Values estimated by a neural network for real and hypothetical materials.

Ge2P2S6 in Pc, Br_S, at the allowed chemical potentials that minimize its formation energy; ML-r2SCAN+rVV10 with HSE06 band edges (remark: further charges may be stable); formation energy with Fermi level in mid gap: 1.39 eV
CaSe (calcium selenide) in Fm-3m, N_Se, at the allowed chemical potentials that minimize its formation energy; ML-r2SCAN+rVV10 with HSE06 band edges (remark: further charges may be stable); formation energy with Fermi level in mid gap: 1.46 eV
HgS (mercuric sulfide) in P3221, Hg_i, at the allowed chemical potentials that minimize its formation energy; ML-r2SCAN+rVV10 with HSE06 band edges (remark: further charges may be stable); formation energy with Fermi level in mid gap: 1.36 eV
Cd2As7I in P21/m, Mg_i; an ML model of the study of a defect (r2SCAN, against HSE06's band edges) (remark: further charges may be stable); defect's formation energy in mid-gap, under the growth that favours it: 1.81 eV